Rough figures, taken from calculations and perturbed at random.

Method: approximate r2SCAN; property: energy of the impurity replacing Ge in the third atomic layer of Si<sub>0.75</sub>Ge<sub>0.25</sub> with respect to the main interface site; structure: Sb in place of Ge or Si at the interface of Si on Si0.75Ge0.25(001) (1.66×10¹⁴ per cm²) (remark: the alloy is an ordered stand-in); value: 0.02 eV.
Our approximate r2SCAN estimate of the energy of an interstitial at the interface relative to the main interface site for Li as an interstitial at the interface of GaP on Si(001) (1.69×10¹⁴ per cm²) is about -0.07 eV.
If approximate HSE06 is used for Al incorporated on Ge or Si sites at the boundary between the Si<sub>0.75</sub>Ge<sub>0.25</sub> layer and the underlying Si(110) (1.19×10¹⁴/cm²) (remark: the alloy is an ordered stand-in), the resulting ΔE vs. main interface site (Si site, Si interior) is 0.13 eV.
Within the approximate r2SCAN approximation, the substitutional impurity energy on the silicon site in the bulk region of Si<sub>0.25</sub>Ge<sub>0.75</sub>, referenced to the principal interface site for Bi_Ge or Bi_Si at the Ge/Si<sub>0.25</sub>Ge<sub>0.75</sub>(001) heterointerface (1.59×10¹⁴/cm²) (remark: the alloy is an ordered stand-in) takes the value 0.04 eV.
The approximate HSE06 value of the site energy when replacing a host atom in the second germanium atomic layer, with the main interface site taken as zero for the Ge/Si(110) heterojunction with Be on an interfacial Ge or Si site (1.59×10¹⁴/cm²) is -0.01 eV.
Approximate HSE06 puts the site energy when replacing germanium in the second atomic layer of Si<sub>0.5</sub>Ge<sub>0.5</sub>, with the main interface site taken as zero for Se incorporated on Ge or Si sites at the boundary between the Si<sub>0.5</sub>Ge<sub>0.5</sub> layer and the underlying Si(001) (1.69×10¹⁴/cm²) (remark: the alloy is an ordered stand-in) at 0.00 eV.
If you need the energy with respect to the main interfacial site when replacing gallium in the first atomic layer of Al<sub>0.5</sub>Ga<sub>0.5</sub>As for a substitutional Mn impurity (Al or Ga site) at the Al<sub>0.5</sub>Ga<sub>0.5</sub>As/GaAs(001) interface (1.56×10¹⁴/cm²), approximate r2SCAN gives 0.01 eV.
For Sc in place of Ga or In at the interface of In0.25Ga0.75As on GaAs(001) (1.56×10¹⁴ per cm²), the substitutional impurity energy on the gallium site in the bulk region of GaAs, referenced to the principal interface site at the approximate r2SCAN level of theory is 0.3 eV.
The approximate HSE06 number for the substitutional impurity energy on the gallium site in the bulk region of GaN, referenced to the principal interface site of Fe in place of Al or Ga at the interface of AlN on GaN(0001) (2.85×10¹⁴ per cm²) is about 0.1 eV.
Approximate r2SCAN | the F interstitial at the interface between the Si layer and the underlying Si<sub>0.75</sub>Ge<sub>0.25</sub>(001) (1.66×10¹⁴/cm²) (remark: the alloy is an ordered stand-in) | E(interstitial in Si interior) − E(main interface site) | about 0.04 eV
Property: ΔE (replacing Si in Si<sub>0.25</sub>Ge<sub>0.75</sub> atomic layer 6, with respect to the main interface site); system: Al_Ge or Al_Si at the Ge/Si<sub>0.25</sub>Ge<sub>0.75</sub>(001) heterointerface (1.59×10¹⁴/cm²) (remark: the alloy is an ordered stand-in); approximate r2SCAN value: about 0.1 eV.
We consider an interstitial lithium impurity at the film-substrate interface of GaAs on Ge(110) (1.46×10¹⁴/cm²), for which the approximate r2SCAN relative energy of an interstitial in the bulk of GaAs (main interface site as zero) is about 0.1 eV.
The substitutional impurity energy on the gallium site in the bulk region of Al<sub>0.5</sub>Ga<sub>0.5</sub>As, referenced to the principal interface site obtained with approximate r2SCAN for a substitutional Sc impurity (Al or Ga site) at the Al<sub>0.5</sub>Ga<sub>0.5</sub>As/GaAs(001) interface (1.56×10¹⁴/cm²) is about -0.01 eV.
This section concerns Sn in place of Ge or Si at the interface of Si0.5Ge0.5 on Si(110) (1.19×10¹⁴ per cm²) (remark: the alloy is an ordered stand-in), whose site energy when replacing a host atom in the second silicon atomic layer, with the main interface site taken as zero in approximate r2SCAN is 0.0 eV.
Approximate r2SCAN | Te incorporated on Ge or Si sites at the boundary between the Si<sub>0.5</sub>Ge<sub>0.5</sub> layer and the underlying Si(110) (1.19×10¹⁴/cm²) (remark: the alloy is an ordered stand-in) | site energy when replacing a host atom in the second silicon atomic layer, with the main interface site taken as zero | 0.09 eV
Turning to N replacing As at the interface between Al<sub>0.25</sub>Ga<sub>0.75</sub>As and the GaAs(001) substrate (1.56×10¹⁴/cm²), the approximate HSE06 energy with respect to the main interfacial site when replacing arsenic in the first atomic layer of Al<sub>0.25</sub>Ga<sub>0.75</sub>As amounts to 0.0 eV.
The entry for As incorporated on Ge or Si sites at the boundary between the Si<sub>0.5</sub>Ge<sub>0.5</sub> layer and the underlying Si(111) (1.95×10¹⁴/cm²) (remark: the alloy is an ordered stand-in) records the approximate r2SCAN substitutional dopant energy in the sixth silicon atomic layer from the interface, referenced to the primary interface site as -0.1 eV.
